formula & symmetry & theory & atomisation energy per atom [eV per atom] \\
\hline
V$_5$MoCr$_4$ & #123 & ML-r2SCAN meta-GGA & 4.29 \\
YAl3Pd9 & C2/m & ML-r2SCAN meta-GGA & 4.74 \\
Mg$_4$In$_6$Ag$_6$Au$_{13}$ & #12 & ML-r2SCAN meta-GGA & 3.12 \\
MnSbS2Br & Pnma & ML-r2SCAN+rVV10 & 3.54 \\
Cs$_4$Os$_2$OCl$_{10}$ & #139 & ML-r2SCAN+rVV10 & 3.71 \\
Ca$_5$La$_2$Mg$_3$Pd$_{12}$Au$_9$ & #65 & ML-r2SCAN meta-GGA & 4.07 \\
Ca$_2$GeN$_2$ & #64 & ML-r2SCAN+rVV10 & 4.63 \\
CrRhZn$_2$ & #59 & ML-r2SCAN meta-GGA & 3.23 \\
Sc2MnSn2 & C2/m & ML-r2SCAN meta-GGA & 4.07 \\
AcMn$_2$Si$_2$ & #189 & ML-r2SCAN meta-GGA & 4.27 \\
Nb$_2$Al$_8$SnPb & #65 & ML-r2SCAN meta-GGA & 4.18 \\
FeZnS$_2$ & #31 & ML-r2SCAN meta-GGA & 3.75 \\
BaTa$_2$Tl$_9$F$_{24}$ & #12 & ML-r2SCAN meta-GGA & 4.35 \\
InMo$_3$O$_6$ & #11 & ML-r2SCAN+rVV10 & 5.61 \\
PaN & #225 & ML-r2SCAN meta-GGA & 7.38 \\
ZrBaRhSn & F-43m & ML-r2SCAN meta-GGA & 4.55 \\
SrLa$_4$Al$_4$Zn$_{10}$ & #38 & ML-r2SCAN meta-GGA & 2.84 \\
FeV$_2$Te$_4$ & #12 & ML-r2SCAN meta-GGA & 3.68 \\
Ba$_{14}$CdBi$_3$AsP$_6$ & #9 & ML-r2SCAN+rVV10 & 3.81 \\
Th$_2$Ta & #140 & ML-r2SCAN meta-GGA & 6.41 \\
In(SeO3)Cl & Pbca & ML-r2SCAN+rVV10 & 3.84 \\
Hg$_8$Ga$_3$MnTe$_{12}$ & #1 & ML-r2SCAN+rVV10 & 2.25 \\
Mg$_3$Mn$_6$Co$_3$Si$_2$Ge$_4$ & #191 & ML-r2SCAN meta-GGA & 3.77 \\
Cu$_2$HfSi & #63 & ML-r2SCAN meta-GGA & 5.09 \\